Surrogate-model predictions

[surrogate r2SCAN+rVV10] P63/mmc Be(0001) on Pnma NiGe(101): work of separation per unit area = 3.1 J/m2
[surrogate r2SCAN+rVV10] Pm-3m TiIr3(110) on Fd-3m ZnAl2O4(110) (remark: this method failed a lab check: work of separation): work of separation per unit area = 2.3 J/m2
[surrogate r2SCAN+rVV10] orthorhombic Ti₃B₄ (001)/cubic AlAs (110) interface (remark: this method failed a lab check: work of separation): work of separation per unit area = 2.1 J/m2
[surrogate r2SCAN+rVV10] hexagonal NbB₂ (101̄1)/cubic CdF₂ (110) interface (remark: this method failed a lab check: work of separation): work of separation per unit area = 1.2 J/m2
[surrogate r2SCAN+rVV10] Pm-3m VTc(110) on P-3m1 Ge2Sb2Te5(0001) (remark: this method failed a lab check: work of separation): work of separation per unit area = 1.9 J/m2
[surrogate r2SCAN+rVV10] cubic TmMg (100)/cubic Cu₃Au (111) interface: work of separation per unit area = 3 J/m2
[surrogate r2SCAN+rVV10] fcc Ag (111)/C49 ZrSi₂ (010) interface: work of separation per unit area = 2.4 J/m2
[surrogate r2SCAN+rVV10] orthorhombic PtSi (101)/δ-Ni₂Si (101) interface: work of separation per unit area = 3.6 J/m2
[surrogate r2SCAN+rVV10] cubic LaZn (110)/orthorhombic CuTe (001) interface: work of separation per unit area = 1.4 J/m2
[surrogate r2SCAN+rVV10] orthorhombic YGe (001)/bcc Na (100) interface: work of separation per unit area = 0.7 J/m2
[surrogate r2SCAN+rVV10] tetragonal AgAuF₄ (110)/trigonal MgAl₂C₂ (101̄1) interface: work of separation per unit area = 1.9 J/m2
[surrogate r2SCAN+rVV10] I4/mcm TiSb2(110) on I4/m Ti5Te4(100): work of separation per unit area = 1.1 J/m2
[surrogate r2SCAN+rVV10] Pm-3m LuMg(110) on Pbcn MgNb2O6(100) (remark: this method failed a lab check: work of separation): work of separation per unit area = 2.4 J/m2
[surrogate r2SCAN+rVV10] fcc Ag (110)/WC-type ZrTe (101̄0) interface: work of separation per unit area = 1 J/m2
[surrogate r2SCAN+rVV10] C15 PrMg₂ (100)/hexagonal Hf (101̄0) interface: work of separation per unit area = 2.5 J/m2
[surrogate r2SCAN+rVV10] hexagonal ZrB₂ (101̄1)/tetragonal TaP (001) interface: work of separation per unit area = 4.4 J/m2
[surrogate r2SCAN+rVV10] Pm-3m PrB6(111) on Fm-3m Yb(111): work of separation per unit area = 2 J/m2
[surrogate r2SCAN+rVV10] P-6m2 WC(10-10) on P-3m1 SrZn2P2(0001) (remark: this method failed a lab check: work of separation): work of separation per unit area = 1.4 J/m2
[surrogate r2SCAN+rVV10] cubic Ni₃Ge (111)/hexagonal WC (101̄0) interface: work of separation per unit area = 3.8 J/m2
[surrogate r2SCAN+rVV10] bcc Cr (111)/tetragonal MoO₂ (101) interface: work of separation per unit area = 3.2 J/m2
[surrogate r2SCAN+rVV10] P63/mcm Hf5Si3(0001) on Pnma SrRuO3(010): work of separation per unit area = 5 J/m2
[surrogate r2SCAN+rVV10] cubic SrPd₂ (110)/cubic RbCl (110) interface (remark: this method failed a lab check: work of separation): work of separation per unit area = 0.5 J/m2
[surrogate r2SCAN+rVV10] Pmmn Cu3Sn(100) on Pm-3m TlBr(110) (remark: this method failed a lab check: work of separation): work of separation per unit area = 0.6 J/m2
[surrogate r2SCAN+rVV10] cubic ScPt (111)/fcc Al (100) interface: work of separation per unit area = 3.1 J/m2
[surrogate r2SCAN+rVV10] cubic VH₂ (110)/hexagonal Si₃N₄ (112̄0) interface (remark: this method failed a lab check: work of separation): work of separation per unit area = 2.6 J/m2
[surrogate r2SCAN+rVV10] hexagonal Ru₂B₃ (101̄0)/bcc Cr (110) interface: work of separation per unit area = 5 J/m2
[surrogate r2SCAN+rVV10] RuAl(110) on CaCO3(10−14) (calcite structure) (remark: this method failed a lab check: a work of adhesion's change between two substrates): interface separation energy = 0.7 J/m2
[surrogate r2SCAN+rVV10] I41/amd Mo2N(001) on P-43m Cu3TaTe4(100) (remark: this method failed a lab check: work of separation): work of separation per unit area = 1.4 J/m2
[surrogate r2SCAN+rVV10] cubic Fe (110)/tetragonal Ta₂B (001) interface: work of separation per unit area = 5.1 J/m2
[surrogate r2SCAN+rVV10] fcc Al (111)/cubic ScPd₃ (100) interface: work of separation per unit area = 4 J/m2
[surrogate r2SCAN+rVV10] Pm-3m PrMg(110) on P63mc MoN(10-10): work of separation per unit area = 3 J/m2
[surrogate r2SCAN+rVV10] rock-salt NdTe (100)/rhombohedral AgScO₂ (011̄2) interface (remark: this method failed a lab check: work of separation): work of separation per unit area = 1.3 J/m2